Estimates from a network trained on simulations for materials that may not exist.

[an ML model of the study of a defect (r²SCAN, against HSE06's band edges)] Cd4Se3S (Pmn21), interstitial H (remark: further charges may be stable): formation energy of the defect with the Fermi level at mid-gap, under growth conditions that favour it = 1.2 eV
[ML-r2SCAN] SiLaAlOx glass (Si:La:Al = 38:36:26) (remark: a learned potential made the glass): energy of formation (E_form) = -3.3 eV/atom
[ML-r2SCAN] Sn (I4_1/amd, #141), dilute Al impurity: E_sol relative to the pure solute element = 0.4 eV
[ML-r²SCAN+U] MgMn2V2ZnF18 (P4/n, #85): estimated band gap = 1.2 eV